# Properties predicted by machine learning (not calculations)

Q: What does ML-RPBE give for the (110) surface of In4As3P (space group P-43m)?
A: The Ead of H using RPBE is 0.38 eV.

Q: What does ML-r²SCAN+U+rVV10 give for TiCrBr6 (space group C2/c)?
A: The formation energy from the elements is -1.19 eV atom⁻¹.

Q: What does ML-r2SCAN give for Sc2P (space group Fm-3m)?
A: The room-temperature resistivity is 40.7 μΩ-cm.

Task: estimate the ML-r2SCAN result for FeCe2O4 (space group P-62m).
Answer: bulk elastic modulus 135 GPa